* Al7As16In8Y (space group No. 121), (102) face: ML-r2SCAN surface energy per unit area 0.68 J m⁻²